Values estimated by a neural network.

- Sc4CoAg3 (space group Fm-3m): ML-DFT (r2SCAN) magnetization M 0.002 μ_B/atom
- Zr8Al7In6Pd3F (space group P21/m): ML-DFT (r2SCAN) Debye-averaged speed of sound 3.26 km s⁻¹
- CaPdSb2 (space group Cmcm): ML-r2SCAN+rVV10 Debye-averaged speed of sound 1.77 km s⁻¹
- PbCl2(100)/SrZn2As2(10-11) interface: ML-r2SCAN+rVV10 with HSE06 band edges CBO (film relative to the substrate) -0.32 eV
- NaW2O5(AsO4) (space group P212121), C on As's site, in the growth that favours it most: ML-r2SCAN with HSE06 band edges (remark: further charges may be stable) formation energy (charge 0, Fermi level at VBM) 2.50 eV
- Na2(OH)I (space group Pnma): ML-DFT (r2SCAN) electron DOS effective mass 0.34 m0
- Ca2YZrAs4 (space group P2/m): ML-DFT (r2SCAN) imaginary dielectric function ε_2 (interband only) at 1.5 eV 11.6
- FeGaScO6 (space group C2/c): ML-r2SCAN+U lattice vibrational free energy at 100 K 69.2 meV/atom